Output of a DFT surrogate

[an ML model of a dielectric-dependent hybrid + SOC] KSbO3/Ba0.5Sr0.5TiO3 on Ba0.5Sr0.5TiO3(001) (remark: this method failed a lab check): band offset VBM(KSbO3) − VBM(Ba0.5Sr0.5TiO3) = -0.73 eV
[an ML model of a dielectric-dependent hybrid + SOC] β-Al0.5In0.5GaO3/β-Al1.5In0.5O3 on β-In0.5Ga1.5O3(001) (remark: this method failed a lab check): band offset VBM(β-Al0.5In0.5GaO3) − VBM(β-Al1.5In0.5O3) = 0.48 eV
[an ML model of a dielectric-dependent hybrid + SOC] junction between LaScO3 and BaGeO3, strained to KTa0.75Nb0.25O3 (001) (remark: this method failed a lab check): band offset VBM(LaScO3) − VBM(BaGeO3) = -0.06 eV
[an ML model of a dielectric-dependent hybrid + SOC] Na0.5Ag0.5TaO3/AgSbO3 on Ca0.5Pb0.5Zr0.5Ge0.5O3(001) (remark: this method failed a lab check): band offset VBM(Na0.5Ag0.5TaO3) − VBM(AgSbO3) = -0.21 eV
[an ML model of a dielectric-dependent hybrid + SOC] junction between KSbO3 and LaAlxSc1−xO3 (x = 0.5), strained to Ca0.5Pb0.5Zr0.5Ge0.5O3 (001) (remark: this method failed a lab check): band offset VBM(KSbO3) − VBM(LaAl0.5Sc0.5O3) = -0.44 eV
[an ML model of a dielectric-dependent hybrid + SOC] junction between SrHfxSn1−xO3 (x = 0.5) and KNbO3, strained to SrTiO3 (001) (remark: this method failed a lab check): band offset VBM(SrHf0.5Sn0.5O3) − VBM(KNbO3) = -0.51 eV
[an ML model of a dielectric-dependent hybrid + SOC] junction between La0.5Y0.5Ga0.25Sc0.75O3 and YScO3, strained to SrTiO3 (001) (remark: this method failed a lab check): band offset VBM(La0.5Y0.5Ga0.25Sc0.75O3) − VBM(YScO3) = -0.04 eV
[an ML model of a dielectric-dependent hybrid + SOC] junction between β-(InxGa1−x)2O3 (x = 0.125) and β-AlInxGa1−xO3 (x = 0.5), strained to β-Al0.5In0.25Ga1.25O3 (010) (remark: this method failed a lab check): band offset VBM(β-In0.25Ga1.75O3) − VBM(β-AlIn0.5Ga0.5O3) = 0.02 eV